Estimates, from a fitted model

ML-estimated band gap [eV]:
Rb4SnCl6: 4.11
BaTi0.71Nb0.29O3: 3.08
Ag2GeSe3TeZn: 1.29
GdRbZnTe3: 2.04
K0.05Rb0.95Bi3S5: 1.12
Ag2BaSe4Si: 1.79
Mg0.7Hg0.3Se: 2.20
CsScCdI6: 2.85
AgCuCdFeS4: 1.08
S0.3O0.7: 4.14
RbCu2Br3: 3.75
K2Gd2Sb2S9: 1.97
LiMgP0.92V0.08O4: 4.58
Zr2N2O: 2.89
TaAg3Te4: 1.65
GaLiGe3Se8: 2.35
Ba2VCoO6: 1.44
CeV2Si3PO14: 2.67
Tl2Nd6Sn7Cu2O25: 2.66
LiMnCO3F: 5.52
Bi1.99Ni0.01Se3: 0.32
CsNb2PrO7: 3.54
Be2.76Ba0.24N2: 3.18
ErTlTe2: 0.98
Er2Se2(CCs2): 1.31
Li2NiSn3S7.6Te0.4: 1.23
TiGaS4Ag: 1.13
AgPF6: 6.34
monoclinic TeS3 (P2_1/c, no. 14): 2.00
LiGa(IO3)4: 4.22
LiNb3Te4O16: 3.49
Al0.864Mn0.136H: 1.68